- Al3Sc(111) on Al-ended V2AlC(0001) (211 MAX structure): ML-r²SCAN+rVV10 (remark: this method failed a lab check) W$_{sep}$ 2.46 J/m²
- Cd(0001) on Si3N4(10−10) (β-silicon nitride structure): ML-r²SCAN+rVV10 (remark: this method failed a lab check) W$_{sep}$ 1.28 J/m²
- Pt(111) on Mo2C(111) (ζ-Fe2N structure): ML-r²SCAN+rVV10 (remark: this method failed a lab check) W$_{sep}$ 4.08 J/m²
- Na (110)/wurtzite-type AlN (11−20): ML-r²SCAN+rVV10 (remark: this method failed a lab check) W$_{sep}$ 0.71 J/m²
- Sb (0001)/Zr-terminated 211 MAX-type Zr$_2$SnC (0001): ML-r²SCAN+rVV10 (remark: this method failed a lab check) W$_{sep}$ 2.11 J/m²
- Ba (110)/MnP-type NiGe (111): ML-r²SCAN+rVV10 (remark: this method failed a lab check) W$_{sep}$ 2.02 J/m²
- Al(111) on CaSnO3(001) (orthorhombic perovskite structure): ML-r²SCAN+rVV10 (remark: this method failed a lab check) W$_{sep}$ 2.13 J/m²
- RuAl (110)/Fe2P-type Pd$_2$Si (11−21): ML-r²SCAN+rVV10 (remark: this method failed a lab check) W$_{sep}$ 3.56 J/m²
- Rh (111)/Ti-terminated 211 MAX-type Ti$_2$SC (0001): ML-r²SCAN+rVV10 (remark: this method failed a lab check) W$_{sep}$ 5.78 J/m²
- Ir(111) on RuB2(210) (ruthenium diboride structure): ML-r²SCAN+rVV10 (remark: this method failed a lab check) W$_{sep}$ 4.01 J/m²
- Cd (0001)/CrB-type TaB (101): ML-r²SCAN+rVV10 (remark: this method failed a lab check) W$_{sep}$ 2.06 J/m²
- Pb (001)/rock salt-type TiN (110): ML-r²SCAN+rVV10 (remark: this method failed a lab check) W$_{sep}$ 1.54 J/m²